Estimates for ideal, clean interfaces

[estimated r2SCAN+rVV10] orthorhombic BaBr2(001)/trigonal BaMg2Bi2(0001) interface: ideal work of separation (W_sep) = 0.69 J m-2
[estimated r2SCAN+rVV10] cubic CoSi(100)/C49 HfGe2(010) interface: ideal work of separation (W_sep) = 2.97 J m-2
[estimated r2SCAN+rVV10] CsCl-type ErMg(111)/cubic ScB12(111) interface: ideal work of separation (W_sep) = 4.76 J m-2
[estimated r2SCAN+rVV10] monoclinic SrAl4O7(100)/trigonal SrZn2P2(0001) interface: ideal work of separation (W_sep) = 0.64 J m-2
[estimated r2SCAN+rVV10] Pm-3m TbMg(110) on Fm-3m ZrN(100): ideal work of separation (W_sep) = 1.93 J m-2
[estimated r2SCAN+rVV10] tetragonal FePt(001)/cubic FeSi(100) interface (remark: this method failed a lab check: work of separation): ideal work of separation (W_sep) = 4.23 J m-2
[estimated r2SCAN+rVV10] MgCu2-type ScNi2(100)/face-centered cubic Au(100) interface: ideal work of separation (W_sep) = 3.36 J m-2
[estimated r2SCAN+rVV10] CuAu-type NbIr(100)/rhombohedral YOF(0001) interface (remark: this method failed a lab check: work of separation): ideal work of separation (W_sep) = 0.86 J m-2
[estimated r2SCAN+rVV10] bct In(101)/cubic C(111) interface (remark: this method failed a lab check: work of separation): ideal work of separation (W_sep) = 2.74 J m-2
[estimated r2SCAN+rVV10] P3121 AlPO4(10-10) on Fm-3m ZrO2(110): ideal work of separation (W_sep) = 1.28 J m-2
[estimated r2SCAN+rVV10] trigonal CaMg2Sb2(0001)/cubic GeTe(111) interface: ideal work of separation (W_sep) = 0.51 J m-2
[estimated r2SCAN+rVV10] hexagonal Ta2AlC(0001)/hexagonal YSF(0001) interface (remark: this method failed a lab check: work of separation): ideal work of separation (W_sep) = 1.3 J m-2